# Output of a DFT surrogate for real and hypothetical materials

[ML-r²SCAN] tetragonal MgIr2Pd3Rh3 [P4mm, No. 99]: estimated band gap = 0.00 eV
[ML-r2SCAN+rVV10 with HSE06 band edges] tetragonal HfO2 (100) on top of CuGaS2 (101): valence offset (film less substrate) = -2.90 eV
[ML-r²SCAN] triclinic CaPd5C3 [P-1, No. 2]: shear modulus = 41.4 GPa
[an ML model of a dielectric-dependent hybrid with spin–orbit coupling] PbHf0.25Sn0.75O3/BaSnO3 on Ba0.5Ca0.5HfO3(001) (remark: this method failed a lab check): hole barrier from the first layer into the second = 1.03 eV
[ML-r2SCAN+rVV10 with HSE06 band edges] Pb (110)–1L-MoTe2 interface (remark: this method failed a lab check): electron barrier = 0.42 eV
[ML-r2SCAN+rVV10 with HSE06 band edges] SrSn2As2 (0001) contact to RuP2 (101) (remark: this method failed a lab check): electron barrier = 0.50 eV
[ML-r²SCAN] In3Pd on amorphous ZrO2 (remark: a learned potential made the glass): unrelaxed work of separation = 0.43 J/m²
[ML-r2SCAN+rVV10] cubic CdSe (111)A/AgInTe2 (110) interface (remark: this method failed a lab check): work of separation = 0.64 J/m²
[ML-HSE06 with spin–orbit coupling] GaSb/In0.125Al0.0625Ga0.8125Sb heterojunction, pseudomorphic on InP(001) (remark: this method failed a lab check): electron barrier from the first layer into the second = -0.09 eV
[ML-r²SCAN] rhombohedral ordered Mn13Si0.5Ge3.5(11-20) [R3, No. 146]: surface energy = 1.48 J/m²
[ML-r2SCAN+rVV10 with HSE06 band edges] Ir (111)/Sc2Si2O7 (111) (thortveitite type) interface: electron barrier = 2.73 eV
[ML-r2SCAN and r2SCAN+rVV10] orthorhombic C3Sn2O7 [Cmmm, No. 65]: electronic permittivity = 3.87